Neither calculated nor measured, every value below is a machine-learned model's estimate of what the named method would find. Some random noise has been added.

Note that the surrogate HSE06 neutral-interstitial binding energy for interstitial lithium trapped by a single Al4V defect in diamond-cubic Ge (Fd-3m) is about 1.0 eV.
Q: What is the surrogate HSE06 binding energy (positive if they attract) (between neutral defects) for Ag on Ge's site next to Pt on Si's site in zinc-blende SiGe (F-43m, an ordered alloy)? A: 0.17 eV.
The capture energy (drop in energy on adding one neutral interstitial to the neutral cluster) that surrogate HSE06 assigns to the defect in diamond-cubic germanium (#227) made by adding one boron atom in an interstitial position to a vacant site bordered by two In in substitutional positions is 4.3 eV.
The surrogate HSE06 value of the binding energy (positive if they attract) (between neutral defects) for In on Ge's site next to Na on Si's site in zinc-blende SiGe (F-43m, an ordered alloy) is about 1.40 eV.
System: a C substitutional neighboring a vanadium substitutional in Si; functional: surrogate HSE06; binding energy E_b (neutral defects, energy released on pairing): 1.5 eV.
[surrogate HSE06] The binding energy (positive if they attract) (between neutral defects) for the Ru<sub>Si</sub>-Ba<sub>Ge</sub> complex in zinc-blende SiGe (ordered alloy) is about 2.1 eV.
[surrogate HSE06] The sequential binding energy (energy with which the preformed neutral cluster holds one further neutral interstitial) for the defect in diamond-cubic Ge (Fd-3m, cubic) made by adding a single cobalt interstitial to the Ga2V cluster is about 3.1 eV.
If surrogate HSE06 is used for the hydrogen interstitial added to a vacancy whose nearest neighbours include three Se in diamond cubic Si (remark: all defects neutral), the resulting interstitial trapping energy is 2.6 eV.
The entry for the (C_Ge–S_i) defect complex in zinc-blende Si0.5Ge0.5 (long-range-ordered alloy) records the surrogate HSE06 E_b (neutral defects, isolated defects minus complex) as about 1.2 eV.
Applied to the defect in germanium made by adding an extra gold atom between lattice sites to a single Se3V defect, surrogate HSE06 gives the trap binding energy (last interstitial only, all species neutral, positive if trapped) as 2.2 eV.
In this work, the stepwise interstitial binding energy for the defect in α-germanium made by adding the Hf_i defect to a monovacancy with three Si substituted in its first shell (remark: all defects neutral) at the surrogate HSE06 level is about 3.54 eV.
The attachment energy (one extra neutral interstitial joining a neutral cluster, positive if bound) obtained with surrogate HSE06 for one nitrogen atom in an interstitial position added to a monovacancy with four Te substituted in its first shell in diamond cubic silicon (#227) is 1.4 eV.
Property: binding energy (neutral pair from neutral constituents, positive means attraction); system: a complex of barium at the silicon position and lanthanum at the germanium position in zinc-blende GeSi (ordered alloy structure); surrogate HSE06 value: 1.92 eV.
The surrogate HSE06 value of the total binding energy (energy released on assembling the neutral cluster from isolated neutral defects) for the vacancy-dopant cluster GeBV in Si is 1.45 eV.
